# Neural-network predictions for real and hypothetical materials (not calculations)

With ML-DFT (r2SCAN), we obtain for HfSc10Al3PtAu [Pmmm, no. 47] a smallest principal value of unscreened ħω_p of 1.42 eV.

With ML-DFT (r2SCAN), we obtain for Ca3Sc6Ga16Sn [P-4m2, no. 115] a smallest principal value of unscreened ħω_p of 2.38 eV.